ML-r2SCAN+rVV10 with HSE06 band edges gives monolayer GaSe/Os(0001) (remark: this method failed a lab check) an electron barrier of 0.87 eV.
ML-r2SCAN+rVV10 with HSE06 band edges gives monolayer PtSe₂/Sn(101) (remark: this method failed a lab check) an electron barrier of 0.73 eV.